# Predictions of a model fitted to DFT (not first-principles results)

When AlF$_3$ (11$\bar{2}$0) (rhombohedral trifluoride structure) covered by Zr (0001) is calculated with ML-r²SCAN+rVV10 with HSE06 band edges, the E$_c$ − E$_F$ at the interface is 2.95 eV.
We ran ML-r²SCAN on Cu3B7O13Cl (F-43c) and found that its effective hole mass is 5.3 m0.
We ran ML-HSE on a niobium substitutional on gallium (NbGa) in Ga$_2$SrGe$_2$O$_8$ (#14) (remark: further charges may be stable) and found that its charge-state transition level (1-/0) referenced to the VBM is 5.06 eV.
When the KNbO$_3$/PbZr$_{0.25}$Sn$_{0.75}$O$_3$ interface on a (001) LaGaO$_3$ substrate is calculated with an ML model of a dielectric-dependent hybrid + spin-orbit coupling (remark: this method failed a lab check), the conduction-band offset (PbZr$_{0.25}$Sn$_{0.75}$O$_3$ minus KNbO$_3$) is 1.12 eV.